ML estimates

Calculations on Ba₂Ge₄Li₃Ni₂ (C2/m) with ML-r²SCAN yield an inverse volume compressibility of 50 GPa.
Calculations on Fe₆Hf₅Sc (Immm) with ML-r²SCAN yield a Fermi-level density of states of 0.22 per eV per atom.
Calculations on CuGe₃La₂ (Fmmm) with ML-r²SCAN yield a minimum plasma frequency of 2.3 eV.
With ML-r2SCAN shifted to the HSE06 gap, we obtain for CrMgAuS4 (Imma) a birefringence at 589 nm of 0.5.
Calculations on an aluminum atom occupying a zinc lattice site (AlZn) in BaO₇P₂Zn (P1̄) with ML-r2SCAN with HSE06 band edges (remark: further charges may be stable) yield an E_CBM - E(+1/0) of 0.9 eV.
With ML-r2SCAN+rVV10, we obtain for Sr2AlGaAu2 (P63/mmc) a Young's modulus E of 60 GPa.
Calculations on AgBa₂O₈PTa (P2₁/c) (temp. 300 K) with ML-r²SCAN yield a median τph (heat carriers) of 6 ps.
With ML-HSE06, we obtain for B₂GeMnNi₂O₁₆Sn₄ (P2₁) a below-gap reflectance of 0.10.
With ML-r2SCAN + spin-orbit coupling, we obtain for Be₃CoCuO₅ (R3m) a valence-band spin-splitting energy of 0.0 meV.
With ML-r2SCAN+U, we obtain for CoFeMg₆O₈ (Pmmm) a maximum spin moment within an atomic sphere of 3.4 Bohr magnetons.
With ML-r²SCAN, we obtain for AlBa₃N₃ (P6₃/m) a mh* along c of 0.8 m0.
Calculations on Sn₁₀Y₁₁ (I4/mmm) with ML-r²SCAN yield a universal elastic anisotropy (AU) of 0.18.